# Surrogate-model predictions for real and hypothetical materials

crystal	space group	functional	conduction-band spin-splitting constant α [eV Å]
HgBr₂	C2/m	ML-r2SCAN + spin-orbit coupling	0.0000
CsBa₂PaO₅	Immm	ML-r2SCAN + spin-orbit coupling	0.0000
RbTh2(PO4)3	C2/c	ML-r2SCAN + spin-orbit coupling	0.0000
Li₂BiUO₆	R3̄	ML-r2SCAN + spin-orbit coupling	0.0000
CaTeO₃	P2₁/c	ML-r2SCAN + spin-orbit coupling	0.0000
Bi₂ScO₄F	P4/mmm	ML-r2SCAN + spin-orbit coupling	0.0000
La₂Si₂O₇	Fd3̄m	ML-r2SCAN + spin-orbit coupling	0.0000
Na₂PdH₆	Fm3̄m	ML-r2SCAN + spin-orbit coupling	0.0000
Ag₃InF₆	P2₁/c	ML-r2SCAN + spin-orbit coupling	0.0000
Ca2PtHfO6	Fm-3m	ML-r2SCAN + spin-orbit coupling	0.0000
CaBi₂S₄	Fd3̄m	ML-r2SCAN + spin-orbit coupling	0.0000
BiAlTe₃	I4/mcm	ML-r2SCAN + spin-orbit coupling	0.0000
S₁₂H₄B₂F₂Cl₄	C2/c	ML-r2SCAN + spin-orbit coupling	0.0000
Ba₃Bi₂O₈	R3̄m	ML-r2SCAN + spin-orbit coupling	0.0000
Rb₃VO₃Se	P2₁/m	ML-r2SCAN + spin-orbit coupling	0.0000
Cs₂MgCaF₆	R3̄m	ML-r2SCAN + spin-orbit coupling	0.0000
RbZnTlCl₄	P2₁/m	ML-r2SCAN + spin-orbit coupling	0.0000
H₉S₂N₃O₁₁	Cm	ML-r2SCAN + spin-orbit coupling	0.0283
Sr2CdF6	I4/mmm	ML-r2SCAN + spin-orbit coupling	0.0000
Na2BaPbBr6	R3	ML-r2SCAN + spin-orbit coupling	0.3306
CdIn2GeP4	I-4	ML-r2SCAN + spin-orbit coupling	0.0728
C18H8F2S2	P21/c	ML-r2SCAN + spin-orbit coupling	0.0000
NaHSi₂O₅	Pnma	ML-r2SCAN + spin-orbit coupling	0.0000
Rb₂SnI₂Br₄	I4/m	ML-r2SCAN + spin-orbit coupling	0.0000